Ni0.58N0.29Ti0.13 glass by ML-r2SCAN meta-GGA (remark: a learned potential made the glass) -> energy of formation -0.26 eV per atom